README: all listed values are machine-learned estimates of what the stated method would give and should not be cited as calculations or measurements. Some random noise has been added.

Note on a pair made of zirconium at an interstitial site and boron at an interstitial site in α-Ge: binding energy of the complex for neutral defects (positive if bound) with ML-estimated HSE is 2.25 eV.
This section concerns the complex formed when interstitial Hf joins a vacancy decorated with two Be on adjacent substitutional sites in diamond-cubic Ge (Fd-3m), whose trap binding energy (last interstitial only, all species neutral, positive if trapped) in ML-estimated HSE is about 2.7 eV.
When a pair made of a substitutional platinum dopant and an interstitial tungsten atom in Si is treated with ML-estimated HSE, the complex binding energy for neutral defects (positive = bound) is 1.9 eV.
As for Fe at an interstitial site held at the vacancy-dopant cluster MgV in diamond cubic Si, the capture energy (drop in energy on adding one neutral interstitial to the neutral cluster) with ML-estimated HSE comes out at 2.4 eV.
With the ML-estimated HSE functional, the interstitial binding energy (relative to the existing neutral cluster and a distant neutral interstitial, positive if bound) for a monovacancy with two Al substituted in its first shell in Si (silicon) with the Sc interstitial attached works out to about 2.58 eV.
ML-estimated HSE | the Nb_Ge-Nb_Ge associate in zinc blende SiGe (ordered arrangement of the alloy atoms) | binding energy E_b for neutral pair from neutral constituents (positive means attraction) | 0.8 eV
In the case of one F atom in an interstitial position attached to a vacancy decorated with one B on adjacent substitutional sites in diamond cubic Si (Fd-3m, cubic) (remark: all defects neutral), the incremental interstitial binding energy from ML-estimated HSE is 3.4 eV.
The pairing energy (neutral pair from neutral constituents, positive means attraction) for Fe_Si-Pd_Si in zinc-blende SiGe (chemically ordered alloy), according to ML-estimated HSE, is 0.34 eV.
